Estimates for ideal, clean interfaces

Crystal, Theory, Remark, Work of separation [J/m²]
cubic CdTe(111)B with a face-centered cubic Pb(111) overlayer, ML-predicted r2SCAN+rVV10, this method failed a lab check: work of separation, 0.67
orthorhombic PdSe2(001) with a tetragonal Pt2Si(112) overlayer, ML-predicted r2SCAN+rVV10, this method failed a lab check: work of separation, 1.07